Estimates for ideal, clean interfaces

[ML-estimated r²SCAN+rVV10] HfB2(11-20)/Mo3Ga(100) interface: work of separation = 4.1 J/m²
[ML-estimated r²SCAN+rVV10] rhombohedral BaTiO3(11-20)/Sb2S3(100) interface: work of separation = 0.6 J/m²
[ML-estimated r²SCAN+rVV10] Ir2P(100)/Na2S5(011) interface (remark: this method failed a lab check: work of separation): work of separation = 1.9 J/m²
[ML-estimated r²SCAN+rVV10] I41/amd WB(001) on Im-3m Ta(100): work of separation = 5 J/m²
[ML-estimated r²SCAN+rVV10] P63/mmc MnAs(10-10) on Cmc21 Bi2GeO5(100) (remark: this method failed a lab check: work of separation): work of separation = 1.3 J/m²
[ML-estimated r²SCAN+rVV10] P4/nmm LaSF(001) on Aem2 Bi2TeO5(100): work of separation = 0.5 J/m²
[ML-estimated r²SCAN+rVV10] Na(110)/NaCl(100) interface (remark: this method failed a lab check: work of separation): work of separation = 0.1 J/m²
[ML-estimated r²SCAN+rVV10] film of Pt3Sn(111) on SrSnO3(001) (orthorhombic perovskite structure) (remark: this method failed a lab check: a work of adhesion's change between two substrates): work of separation = 1.4 J/m²
[ML-estimated r²SCAN+rVV10] Sr2PdO3(101)/Al4C3(0001) interface: work of separation = 0.9 J/m²
[ML-estimated r²SCAN+rVV10] film of Mg(0001) on AlN(11−20) (wurtzite structure) (remark: this method failed its lab check): work of separation = 1.6 J/m²
[ML-estimated r²SCAN+rVV10] Nb5Se4(110)/Ta5Si3(211) interface: work of separation = 2.1 J/m²
[ML-estimated r²SCAN+rVV10] NbRh3(111)/La4Ti3O12(01-12) interface (remark: this method failed a lab check: work of separation): work of separation = 2 J/m²